formula & space group & method & hyperbolic window width [eV] \\
\hline
GaZn₂Sn₆ & Immm, No. 71 & ML-DFT-r2SCAN & 0.000 \\
Y6Co2Ag3P11Rh12 & Immm & ML-DFT-r2SCAN & 0.000 \\
LaPtGaSi2 & I4mm & ML-DFT-r2SCAN & 0.000 \\
Au₆Ga₁₆La₃Sr₃ & R3, No. 146 & ML-DFT-r2SCAN & 0.000 \\
In₅Y₄La₂Ca₄Ge₅ & C2/m, No. 12 & ML-DFT-r2SCAN & 0.000 \\
AlNbTa₂B₈ & P6/mmm, No. 191 & ML-DFT-r2SCAN & 0.000 \\
Pb₂AsI & R-3m, No. 166 & ML-r2SCAN+rVV10 & 0.000 \\
Zn₇PdAg₂ & Amm2, No. 38 & ML-DFT-r2SCAN & 0.000 \\
Y5CoPd2 & Pbam & ML-DFT-r2SCAN & 0.000 \\
In₂ZnVSr & P4/mmm, No. 123 & ML-DFT-r2SCAN & 0.000 \\
YMg₆Al₅Ag₂Ge₁₂Pd₉ & P-4m2, No. 115 & ML-DFT-r2SCAN & 0.000 \\
Ir₉CuInZr & Imm2, No. 44 & ML-DFT-r2SCAN & 0.000 \\